## silicon aluminum calcium oxynitride glass (Al/(Si+Al+Ca) = 0.3, Ca/(Si+Al+Ca) = 0.07, N/(N+O) = 0.14)
ML-r²SCAN+rVV10 results
remark: a learned potential made the glass
density: 2.62 g/cm³

## Li2 Ni3 O8 Zn1 (100) [P2_13, No. 198]
ML-r²SCAN results
ionization potential: 5.63 eV

## Be1 Br4 Mg1 O4 S1 Sr1 (010) [Cm, No. 8]
ML-r²SCAN results
surface energy: 0.30 J/m2

## Zr0.87Zn0.13O1.87 glass
ML-r²SCAN+rVV10 results
remark: a learned potential made the glass
Young's modulus: 136 GPa

## Ruddlesden-Popper Ba2ZrS4(001) contacted by cubic PtAl(100)
ML-r²SCAN+rVV10 with HSE06 band edges results
remark: this method failed a lab check
electron barrier: -0.43 eV

## Mg1 Se3 Sr2 [I4_1/a, No. 88]
ML-r²SCAN+rVV10 results
estimated band gap: 2.81 eV

## W [Im-3m, No. 229], dilute-limit In incorporation
ML-r²SCAN results
heat of solution from its element: 1.98 eV

## monoclinic TiS3(001) contacted by δ-NbN(100)
ML-r²SCAN+rVV10 with HSE06 band edges results
remark: this method failed a lab check
electron barrier: 0.23 eV